Surrogate-model predictions

We ran ML-predicted r2SCAN on O migration by the interstitial mechanism in BAs (F-43m) (zinc-blende, charge -2) and found that its migration barrier is 1.81 eV. When Y atom at an interstitial site with charge +1 in AlN (wurtzite) is calculated with estimated HSE06, the migration enthalpy is 1.56 eV. We ran surrogate r2SCAN on vanadium migration by the vacancy mechanism in SiC (P63mc) (4H, on C's site, paired with a vacancy of C, charge +1) and found that its migration barrier is 4.23 eV. When K_Ti + V_Ti complex in TiN (rock-salt) is calculated with surrogate r2SCAN, the rate-limiting migration barrier is 3.99 eV. We ran estimated r2SCAN on interstitial strontium diffusion in Ga2O3 (C2/m) (β-phase, charge +2) and found that its migration barrier is 0.87 eV. We ran ML-estimated r2SCAN on migration of interstitial La in GaSb (F-43m) (zinc-blende, charge +3) and found that its migration enthalpy is 1.39 eV. When S substituting O and migrating via a O vacancy in the 0 charge state in zircon, ZrSiO4 is calculated with ML-r2SCAN, the migration barrier is 4.03 eV. When the +2 state of interstitial Te atoms in rutile TiO2 is calculated with ML-r2SCAN, the activation energy for migration is 1.32 eV. When Sr_Ga–V_Ga pair [-4] in GaN (P63mc) (wurtzite) is calculated with ML-predicted HSE06, the migration enthalpy is 2.62 eV. We ran ML-HSE06 on vacancy-mediated Ni_Al (V_Al partner) carrying total charge -2 in AlAs (F-43m) (zinc-blende) and found that its kinetic barrier to long-range diffusion is 1.98 eV. We ran ML-estimated r2SCAN on Hf migration by the interstitial mechanism in CaF2 (Fm-3m) (fluorite-type, charge +4) and found that its migration energy is 3.02 eV. When the +2 state of Mo atom at an interstitial site in diamond is calculated with estimated HSE06, the migration barrier is 3.42 eV. We ran surrogate r2SCAN on Ge(i) in charge state +2 in WSe2 (P63/mmc) (bulk 2H) and found that its rate-limiting migration barrier is 1.28 eV. We ran ML-predicted r2SCAN on Mn atom at an interstitial site in the 0 charge state in Si2N2O (orthorhombic) and found that its diffusion barrier is 0.45 eV. When substitutional C on the P sublattice diffusing with a P vacancy in charge state -2 in InP (F-43m) (zinc-blende) is calculated with estimated HSE06, the long-range migration barrier is 2.07 eV. We ran ML-estimated r2SCAN on Ru interstitial with charge 0 in BN (P63/mmc) (hexagonal) and found that its long-range migration barrier is 0.31 eV.